Compound; Symmetry; Theory; Vibrational free energy (200 K) [meV/atom]
monoclinic Ag1 Li1 Sb2 Te4; #12; ML-DFT-r2SCAN; -24.5
cubic Ba3 Mg1 Se4; #215; ML-r²SCAN+rVV10; -15.9
orthorhombic C1 Nb3 Pd1; #63; ML-DFT-r2SCAN; 27.4
orthorhombic Li4 O4 Pb1; #63; ML-DFT-r2SCAN; 62.4
cubic Fe1 Nd1 O3; #204; ML-r²SCAN+U; 47.5
monoclinic Ba2 O6 Ta1 Tb1; #12; ML-DFT-r2SCAN; 32.3
orthorhombic K1 Li1 Te1; #62; ML-r²SCAN+rVV10; -0.4
cubic Al16 Ir7 Nb6; #225; ML-DFT-r2SCAN; 27.4
Mn2ZnCuTe2S2; I-42d; ML-DFT-r2SCAN; 2.2
Y3PtPd3Ge2; P-62m; ML-DFT-r2SCAN; -6.5
AgCrMo2O8; I4mm; ML-r²SCAN+U; 55.0
HfGeF8; P21/c; ML-r²SCAN+rVV10; 48.6
Mg3SbN; Pm-3m; ML-DFT-r2SCAN; 33.9
orthorhombic C1 Ni2 Ta4; #62; ML-DFT-r2SCAN; 21.8
orthorhombic Ac1 Ba1 Mn1 O4; #63; ML-r²SCAN+U; 30.8
Na2CaH4; I4/mmm; ML-DFT-r2SCAN; 84.5
triclinic P2 S6 V1; #1; ML-r²SCAN+rVV10; 36.3
orthorhombic Rh4 Sn3 Tb1 Ti1; #47; ML-DFT-r2SCAN; -2.1
monoclinic Ca2 Mn1 O8 P2; #14; ML-r²SCAN+U; 73.5
cubic Bi3 Ni2 Sn1; #227; ML-DFT-r2SCAN; -19.4
Ba2Sr2Ga6SO12; I-43m; ML-DFT-r2SCAN; 42.1
orthorhombic C6 Lu1 Y7; #18; ML-DFT-r2SCAN; 35.0
TlLaMo2O8; P4/nnc; ML-DFT-r2SCAN; 43.6
triclinic O16 P3 V1 Zn6; #1; ML-DFT-r2SCAN; 68.7
orthorhombic Ba1 Ni2 S4 Sn1; #57; ML-DFT-r2SCAN; 10.6
trigonal As1 S4 Tb1; #164; ML-r²SCAN+rVV10; 16.8
cubic Au3 Ca1 O9 Sr4; #223; ML-DFT-r2SCAN; 30.3
orthorhombic Ga1 H5 Ra1; #33; ML-DFT-r2SCAN; 122.7
K2Ir3Cl8; C2/m; ML-r²SCAN+U; 6.9
orthorhombic Fe2 Hf4 Mn3 Ni1 Ta2; #38; ML-DFT-r2SCAN; 7.6
monoclinic Li1 O8 Ta3; #15; ML-DFT-r2SCAN; 59.6
tetragonal Ag4 Hf1 S4; #121; ML-r²SCAN+rVV10; -7.4